The numbers that follow are not calculations or measurements: all are machine-learned estimates of what the specified method would give. Some random noise has been added.

The Eb for neutral defects (positive if bound) that ML-predicted HSE06 assigns to interstitial Fe next to interstitial H in zinc-blende AlAs (F-43m) is 1.99 eV.
Turning to a defect pair of Co at an interstitial site and Sc at an interstitial site in A-La2O3, the ML-predicted HSE06 binding energy E_b for neutral pair from neutral constituents (positive if bound) amounts to 1.8 eV.
Next is Ge on Zr's site next to Se on O's site in monoclinic ZrO2 (P21/c), where ML-predicted HSE06 puts the binding energy of the complex (> 0 is attractive) for neutral defects at about 2.04 eV.
Property: Eb (neutral pair from neutral constituents, isolated defects minus complex); system: a lithium–aluminum defect pair (Li_i–Al_B) in cubic boron arsenide (F-43m, cubic); ML-predicted HSE06 value: 0.5 eV.
Applied to C on O's site next to Sr on Zr's site in HfZrO4 (Pc, an ordered alloy), ML-predicted HSE06 gives the E_b for neutral defects (positive = bound) as 2.5 eV.
Within ML-predicted HSE06, the pairing energy for neutral pair from neutral constituents (isolated defects minus complex) for the vacancy-H pair (V_O–H_O) in ordered Hf₀.₅Zr₀.₅O₂ (Pc, ordered alloy structure) comes to 2.1 eV.
In this work, the association energy (positive if bound) for neutral pair from neutral constituents for a Sb–Ta defect pair (Sb_Sn–Ta_Sn) in tetragonal OSn at the ML-predicted HSE06 level is 0.02 eV.
For the binding energy E<sub>b</sub> (neutral pair from neutral constituents, positive = bound) of the Zn<sub>Ge</sub>-Mn<sub>i</sub> complex in quartz-type germania, ML-predicted HSE06 yields 6.7 eV.
As for O on As's site next to interstitial Ru in cubic BAs (F-43m), the complex binding energy (positive if bound) for neutral defects with ML-predicted HSE06 comes out at 2.5 eV.
For La on Mg's site next to La on Mg's site in MgO (Fm-3m), the binding energy (positive if they attract) (between neutral defects) at the ML-predicted HSE06 level of theory is 0.59 eV.
Note on an interstitial boron atom adjacent to substitutional sodium on the germanium site in rutile germania: pair binding energy (neutral defects, energy released on pairing) with ML-predicted HSE06 is about 6.23 eV.
The table lists the ML-predicted HSE06 pair binding energy for neutral defects (positive = bound) for a Bi–Zr defect pair (Bi$_{Sn}$–Zr$_{Sn}$) in rutile O$_{2}$Sn (P4$_{2}$/mnm) as about 0.3 eV.
We report the ML-predicted HSE06 E_bind for neutral defects (positive if bound) for the complex formed by a hydrogen interstitial and a tantalum interstitial in cuprite Cu2O as 1.4 eV.
For the binding energy (positive if they attract) (between neutral defects) for a V<sub>Mo</sub>-Be<sub>Mo</sub> pair in 2H-molybdenum disulfide (P6<sub>3</sub>/mmc, hexagonal), the ML-predicted HSE06 value is 0.70 eV.
Within the ML-predicted HSE06 approximation, the binding energy (positive if they attract) (between neutral defects) for P on O's site next to interstitial Au in monoclinic ZrO2 (P21/c) takes the value 2.0 eV.
We report the ML-predicted HSE06 binding energy (positive if they attract) (between neutral defects) for Au on Si's site next to interstitial Ag in Si2N2O (Cmc21) as about 4.8 eV.
For a N dopant on an O site complexed with an interstitial Zr atom in cuprite (Cu₂O), the ML-predicted HSE06 binding energy (positive if they attract) (between neutral defects) is 1.6 eV.
System: P on O's site next to interstitial Cr in anatase TiO2 (I41/amd); functional: ML-predicted HSE06; pairing energy (neutral defects, positive = bound): 2.44 eV.
